# Surrogate-model predictions for possibly hypothetical materials (not calculations)

When bilayer YCI is calculated with ML-r2SCAN+rVV10 (remark: this method failed a lab check), the interlayer separation energy is 0.238 J/m².
We ran ML-r2SCAN+rVV10 on BL HfNI (remark: this method failed a lab check) and found that its interlayer separation energy is 0.277 J/m².
When 2L I is calculated with ML-r2SCAN+rVV10 (remark: this method failed a lab check), the interlayer separation energy is 0.235 J/m².
We ran ML-r2SCAN+rVV10 on BL FrHg$_{5}$Cl$_{11}$ (remark: this method failed a lab check) and found that its interlayer separation energy is 0.378 J/m².
We ran ML-r2SCAN+rVV10 on BL HfTeS (remark: this method failed a lab check) and found that its interlayer separation energy is 0.278 J/m².
We ran ML-r2SCAN+rVV10 on BL CrAsS$_{4}$ (remark: this method failed a lab check) and found that its interlayer separation energy is 0.263 J/m².
When BL Ta$_{2}$NiSe$_{6}$ is calculated with ML-r2SCAN+rVV10 (remark: this method failed a lab check), the interlayer separation energy is 0.336 J/m².
We ran ML-r2SCAN+rVV10 on BL BaSbSe$_{2}$F (remark: this method failed a lab check) and found that its interlayer separation energy is 0.332 J/m².
We ran ML-r2SCAN+rVV10 on BL MoCdTeO$_{6}$ (remark: this method failed a lab check) and found that its interlayer separation energy is 0.552 J/m².
We ran ML-r2SCAN+rVV10 on BL MnCAsH$_{3}$O$_{3}$ (remark: this method failed a lab check) and found that its interlayer separation energy is 0.271 J/m².
When BL TaTe$_{4}$Br is calculated with ML-r2SCAN+rVV10 (remark: this method failed a lab check), the interlayer separation energy is 0.300 J/m².
When bilayer NiC2N2Te2 is calculated with ML-r2SCAN+rVV10 (remark: this method failed a lab check), the interlayer separation energy is 0.256 J/m².
We ran ML-r2SCAN+rVV10 on bilayer HgSbSe3 (remark: this method failed a lab check) and found that its interlayer separation energy is 0.366 J/m².
We ran ML-r2SCAN+rVV10 on BL CuF(OH) (remark: this method failed a lab check) and found that its interlayer separation energy is 0.862 J/m².
When BL NiI$_{2}$ is calculated with ML-r2SCAN+rVV10 (remark: this method failed a lab check), the interlayer separation energy is 0.228 J/m².
We ran ML-r2SCAN+rVV10 on bilayer CuTe2C (remark: this method failed a lab check) and found that its interlayer separation energy is 0.350 J/m².
We ran ML-r2SCAN+rVV10 on BL AgTe (remark: this method failed a lab check) and found that its interlayer separation energy is 0.366 J/m².
When BL PtTe is calculated with ML-r2SCAN+rVV10 (remark: this method failed a lab check), the interlayer separation energy is 0.712 J/m².
When bilayer Ta2PtS6 is calculated with ML-r2SCAN+rVV10 (remark: this method failed a lab check), the interlayer separation energy is 0.342 J/m².
We ran ML-r2SCAN+rVV10 on BL FeI$_{2}$ (remark: this method failed a lab check) and found that its interlayer separation energy is 0.216 J/m².
We ran ML-r2SCAN+rVV10 on bilayer In2Te5 (remark: this method failed a lab check) and found that its interlayer separation energy is 0.283 J/m².
When bilayer V2NS2 is calculated with ML-r2SCAN+rVV10 (remark: this method failed a lab check), the interlayer separation energy is 0.373 J/m².
When BL TaGeTe$_{4}$ is calculated with ML-r2SCAN+rVV10 (remark: this method failed a lab check), the interlayer separation energy is 0.348 J/m².
We ran ML-r2SCAN+rVV10 on BL Nb$_{2}$SiTe$_{4}$ (remark: this method failed a lab check) and found that its interlayer separation energy is 0.327 J/m².